ML-r2SCAN predicts that Ti2RhAu6 in C2/m has an electronic density of states at the Fermi level N(EF) of 0.483 per eV per atom.
ML-r2SCAN gives Ti6Sn2As in P-62m an electronic density of states at the Fermi level N(EF) of 0.514 per eV per atom.
ML-r2SCAN gives TaThSi₄ in P6/mmm an electronic density of states at the Fermi level N(EF) of 0.441 per eV per atom.
ML-r2SCAN predicts that Y₃NiPt₂Zn₃ in P-62m has an electronic density of states at the Fermi level N(EF) of 0.685 per eV per atom.
ML-r2SCAN gives La3Ga in Immm an electronic density of states at the Fermi level N(EF) of 1.19 per eV per atom.
ML-r2SCAN predicts that Mg₃Zr₂Sn₄P₆Au₂ in P-62m has an electronic density of states at the Fermi level N(EF) of 0.258 per eV per atom.
ML-r2SCAN predicts that K₂Zr₂Al₄ZnAg₂ in C2/m has an electronic density of states at the Fermi level N(EF) of 0.399 per eV per atom.
ML-r2SCAN predicts that Y₅Se₄ in R-3m has an electronic density of states at the Fermi level N(EF) of 0.495 per eV per atom.